Compound & Space group & Case & Theory & Antisite pair formation energy (nearby sites) [eV] \\
\hline
Ge3MoN4 & P-6m2 & Ge and N on each other's sites, charge: 0 & ML-r2SCAN meta-GGA & 4.9 \\
Ge2SeS3 & P-6m2 & S and Se on each other's sites, charge: 0 & ML-r2SCAN+rVV10 & -0.1 \\
tetragonal LaHfMn₃NbPt₁₃ & No. 119 & niobium–platinum anti-site defect pair, charge: 0 & ML-r2SCAN meta-GGA & 1.5 \\
CaBiVO5 & Pbca & V and Bi on each other's sites, charge: 0 & ML-r2SCAN meta-GGA & 3.1 \\
orthorhombic Ti₂Bi₁₀Mo₃ & No. 36 & bismuth–molybdenum anti-site defect pair, charge: 0 & ML-r2SCAN meta-GGA & 2.4 \\
cubic TlTe & No. 225 & thallium–tellurium anti-site defect pair, charge: 0 & ML-r2SCAN+rVV10 & 1.1 \\
monoclinic Hf₃ZrNb₂Al₂ & No. 6 & hafnium–niobium anti-site defect pair, charge: 0 & ML-r2SCAN meta-GGA & -0.1 \\
orthorhombic CoZnB & No. 62 & boron–cobalt anti-site defect pair, charge: 0 & ML-r2SCAN meta-GGA & 2.7 \\
tetragonal Zn₂TiGe₂O₈ & No. 100 & germanium–titanium anti-site defect pair, charge: 0 & ML-r2SCAN meta-GGA & 0.1 \\
monoclinic KIn₅S₇ & No. 11 & indium–sulfur anti-site defect pair, charge: 0 & ML-r2SCAN+rVV10 & 3.4 \\
cubic TiTaFe₄ & No. 216 & titanium–iron anti-site defect pair, charge: 0 & ML-r2SCAN meta-GGA & 0.7 \\
orthorhombic Ca₂Se₃ & No. 62 & selenium–calcium anti-site defect pair, charge: 0 & ML-r2SCAN+rVV10 & 3.8 \\